Estimated by a model fitted to DFT

ML-r²SCAN+rVV10 predicts that orthorhombic Cu₂MgSiSe₄(010) deposited on orthorhombic MgGeN₂(100) has a work of separation of 0.92 J/m².
ML-r²SCAN+rVV10 predicts that orthorhombic YSi(001) deposited on hexagonal Nb₄AlC₃(0001) has a work of separation of 2.99 J/m².
ML-r²SCAN+rVV10 predicts that orthorhombic V₃B₄(001) deposited on tetragonal Nb₄N₅(001) has a work of separation of 5.75 J/m².
ML-r²SCAN+rVV10 gives I4/mcm Ta5Si3(101) on I4/mmm NbPd3(112) a work of separation of 4.21 J/m².